formula & method & mass density [g/cm^3] \\
\hline
Ge27Si27Se46 glass (at.%) & an ML model of a learned potential & 3.81 \\
amorphous As38Ga9S44Se9 & an ML model of a learned potential & 3.50 \\